Surrogate-model predictions

Calculations on Ba (110) deposited on wurtzite-structured AlN (112̄0) with ML-predicted r²SCAN+rVV10 (remark: this method failed its lab check) yield an interfacial work of separation of 1.19 J/m2.